# Estimates from a network trained on simulations (not simulated directly)

ML-DFT-r2SCAN predicts that Gd7GeSiSr7 [I2_12_12_1] has a predicted electronic band gap of 0.00 eV. ML-DFT-r2SCAN predicts that MnCoNi2Be2 [P4mm] has a plasma energy of 4.71 eV. ML-DFT-r2SCAN predicts that a-SiO2/(Ho,Pm)O_x/a-HfO2 (Ho:Pm = 75:25 in the interlayer) (remark: a learned potential made the glass; this method failed a lab check; the HfO2 is largely crystalline) has a Vth change of -0.395 V. ML-DFT-r2SCAN gives the amorphous ZrO2–CoMn interface, interfacial oxygen 7 nm⁻² (remark: a learned potential made the glass) an unrelaxed work of separation of 2.65 J/m^2. an ML model of the study of adsorption in HSE06+D4 (starting from r²SCAN's structures) predicts that the (0001) surface of Sc3Mg2In [P-3m1] has an oxygen adsorption energy E_ads at the HSE06-D4 level of -3.42 eV. ML-DFT-r2SCAN gives AgRu3Sc4 [P4/mmm] a formation energy of -0.54 eV/atom. ML-r²SCAN and r²SCAN+rVV10 gives CeHoLaS6Te [Fd-3] an ε_s of 20.4. ML-r²SCAN+rVV10 gives melt-quenched amorphous Al–Te–Ge–O (30.3 at.% Al, 5.8 at.% Te, 2.3 at.% Ge and 61.6 at.% O) (remark: a learned potential made the glass) an elastic modulus (E) of 129 GPa.